Machine-learning estimates for known or invented materials:

| Crystal | Functional | Remark | Work of separation [J/m2] |
|---|---|---|---|
| silicon(100) [Fd3̄m] covered by tantalum disulfide (0001) [P6₃/mmc], fit 2 | ML-r2SCAN+rVV10 | this method failed a lab check | 1.27 |